Throughout this document, values are a machine-learned model's estimates of what the named functional would produce, not calculations or measurements. Some random noise has been added.

ML-estimated HSE06 binding energy of the complex for neutral defects (isolated defects minus complex) for a substitutional Pt dopant adjacent to a substitutional vanadium dopant in diamond cubic Si: 1.83 eV.
ML-estimated HSE06 | the Co-vacancy pair (CoGe–VSi) in zinc blende GeSi (ordered alloy) | binding energy E_b (neutral pair from neutral constituents, positive = bound) | about 1.29 eV
What does ML-estimated HSE06 give for the binding energy (isolated defects minus complex) for neutral pair from neutral constituents of the complex formed by magnesium at a substitutional site and the manganese interstitial (Mg_Si–Mn_i) in elemental silicon? about 2.1 eV.
Property: incremental binding energy (separate cluster and interstitial minus the combined complex, all neutral); system: a monovacancy with one As substituted in its first shell in diamond-cubic germanium with an interstitial F atom attached; ML-estimated HSE06 value: 1.83 eV.
For As on Si's site next to Ba on Si's site in diamond cubic Si (Fd-3m), ML-estimated HSE06 gives the binding energy of the complex (positive = bound) for neutral pair from neutral constituents as 1.7 eV.
The table lists the ML-estimated HSE06 trap binding energy (last interstitial only, all species neutral, positive if trapped) for the defect in α-germanium made by adding one Pt atom in an interstitial position to the P3V complex as 4.19 eV.
